Rough figures, taken from calculations and perturbed at random.

The segregation energy (from the interior of GaAs) obtained with approximate HSE for Te in place of As at the interface of AlAs on GaAs(001) (1.56×10¹⁴ per cm²) is 0.1 eV.
The approximate r²SCAN prediction for the segregation energy (from the interior of InP) of a substitutional O impurity (As or P site) at the In0.5Ga0.5As/InP(001) interface (at a coverage of 1.43 × 10¹⁴ atoms cm⁻²) is 0.0 eV.
The short answer is that the approximate r²SCAN segregation energy (from the interior of Al0.5Ga0.5As) for Mg in place of Al or Ga at the interface of Al0.5Ga0.5As on GaAs(001) (1.56×10¹⁴ per cm²) is -0.07 eV.
For a system consisting of a substitutional B impurity (Ga or In site) at the In0.5Ga0.5As/InP(001) interface (at a coverage of 1.43 × 10¹⁴ atoms cm⁻²), the approximate r²SCAN segregation energy (from the interior of In0.5Ga0.5As) is -0.18 eV.
